A fitted model's guesses for known or invented materials (not calculations).

AuIn3Li (Fmmm) by ML-r2SCAN meta-GGA => ωp 6.51 eV
SnIn2As3 (Imm2) by ML-r2SCAN+rVV10 => ωp 3.59 eV
Ag6Ga8SrTe9 (Cmmm) by ML-r2SCAN meta-GGA => ωp 1.28 eV
Co3Pt12Rh (P4/mmm) by ML-r2SCAN meta-GGA => ωp 5.01 eV
Pt7AlSb2As2 (I4/mmm) by ML-r2SCAN meta-GGA => ωp 4.35 eV
Ga2Rh7Y3 (R-3m) by ML-r2SCAN meta-GGA => ωp 2.74 eV
Sc2ZnCa (Cmcm) by ML-r2SCAN meta-GGA => ωp 2.20 eV
La4Sb2PSe (P2/m) by ML-r2SCAN meta-GGA => ħω_p (r²SCAN) 3.12 eV